Properties predicted by machine learning for real and hypothetical materials:

Within ML-DFT (r2SCAN), GaFeLaO2 in P4/mmm is found to have a maximum spin moment within an atomic sphere of 2.69 μ_B.
AlGa3Pd2Sc2 in P3 was studied in ML-DFT (r2SCAN), where its volume equals 17.0 A^3/atom.
Within ML-DFT (r2SCAN), Ga2MoY2 in Fmmm is found to have a real part of the relative permittivity at 633 nm of 2.3.
77.3SiO2·19.6Al2O3·3.1Nb2O5 glass was studied in ML-r2SCAN+rVV10 (remark: a learned potential made the glass), where its mean bond length ⟨d⟩ equals 1.685 Å.
Within ML-DFT (r2SCAN), MnFe4NiSb4 in I-4 is found to have a magnetic moment of 1.358 μ_B/atom.
La3CoAs in I4/mcm was studied in ML-r2SCAN+rVV10, where its worst-axis ρ0λ equals 34.2 ×10⁻¹⁶ Ω m².
Ca6Sn4PdO16 in C2/m was studied in ML-DFT (r2SCAN), where its estimated band-gap energy (incl. SOC) equals 2.14 eV.
Within ML-r2SCAN+rVV10 with HSE06 band edges, W on Ta's site in Ta6O13(SeO3)2 in P63/m (in the growth that favours it most) (remark: further charges may be stable) is found to have an E_form at the VBM (q = 0) of 1.34 eV.
Within ML-DFT (r2SCAN), TiBa4CsCO9 in R3m is found to have an elastic modulus of 61 GPa.
Within ML-DFT (r2SCAN), Co20Si5Sn2Ge3C10 in I-4m2 is found to have a reflectivity at 550 nm of 48.1 %.
Within ML-DFT (r2SCAN), ZnAuTa4N2 in P-6m2 is found to have a light transmittance τv of a 10 nm layer of 21.3 %.
Ru2ScBa3O9 in Cm was studied in ML-r2SCAN+U shifted to the HSE06 gap, where its direct optical absorption onset E_onset at 1 μm⁻¹ equals 1.60 eV.
Within ML-DFT (r2SCAN), Hf4C3Bi2 in R-3m is found to have a mean sound velocity vm of 2.15 km s⁻¹.
49SiO2·26ZrO2·25SrO glass was studied in ML-r2SCAN+rVV10 (remark: a learned potential made the glass), where its mean bond length ⟨d⟩ equals 2.101 Å.
Within ML-r2SCAN+rVV10, Zr3Te(110)/KZnF3(110) is found to have an interface dipole (ID) of -0.56 eV.
Within ML-DFT (r2SCAN), Cd16Pu8Ca7BaO48 in P-1 is found to have an n-type DOS effective mass of 10.0 m_0.